These calculated values have been blurred a little, so none is exact

A nearest-neighbor pair of sulfur at a carbon site and a C_Si substitution in 4H-SiC was studied in approximate HSE06 (remark: C_Si–S_C can rearrange into a lower defect), where its complex binding energy, C_Si(0) + S_C(0) → C_Si–S_C(0) equals 1.97 eV.

Within approximate HSE06, the Si_Al-Zn_Al pair in α-Al2O3 (remark: some electrons of Si_Al–Zn_Al(-4) may be the host's own; Si_Al–Zn_Al(-4) may not be converged; some electrons of Si_Al(-3) may be the host's own) is found to have a binding energy for Si_Al(-3) + Zn_Al(-1) → Si_Al–Zn_Al(-4) of -0.75 eV.

Within approximate HSE06, Zn at a Ga site beside Be on the Ga site in wurtzite GaN is found to have a complex binding energy with E_F at the conduction band's bottom of -0.64 eV.

Ge at a site normally held by Al directly beside a vacant Al site in wurtzite AlN was studied in approximate HSE06 (remark: v_Al can rearrange into a lower defect), where its binding energy (attraction positive) for Ge_Al(+1) + v_Al(-3) → Ge_Al–v_Al(-2) equals 1.88 eV.